Estimates, from a fitted model

For each compound: ML-estimated stiffness coefficient C11 [GPa]; ML-estimated volume per atom [Å³]; ML-estimated thermal conductivity [W/m·K]
Zn0.74V0.18Mg0.08In1.98Fe0.01O4 | 229 12.4 6.7
Fe0.89Ni0.11 | 195 11.9 56
Ag0.98K0.02Cl | 60 22 0.78
Fe2AsO5 | 224 11.7 5.7
H3B2 | 12.1 9.7 4.38
HfPt2Si2 | 267 15.5 20.6
Te0.17Se0.83 | 22.9 28 1.21
Ca9Gd2P8 | 104 25 2.29
CsKCCl6 | 13.6 29 0.56
H2Mg0.94Mn0.06O2 | 151 8.2 11.1
Ce0.9La0.1O1.915 | 364 13.6 8.0
K6Li2Sn3PdF24 | 55 14.5 1.30
Ti(SeO4)2 | 104 13.2 2.87
Bi0.5Pb0.5Pd2Sc | 139 18.1 9.9
Ni3SO6 | 216 10.6 5.4
NdVCo3B | 261 13.1 8.4
HoRh2B2C (I4/mmm) | 296 12.1 21.5
NbSiV | 343 14.7 20.8
Zn0.74Cu0.1656Tl0.0144Mg0.08Al1.99O4 | 290 9.5 7.6
Ti0.94V0.06 | 155 17.4 14.3
YbSn2 | 92 26 19.4
Pr2Al4CoGe2 | 153 19.5 17.1
CuLa | 65 24 20.1
InMoP3 | 195 18.1 6.1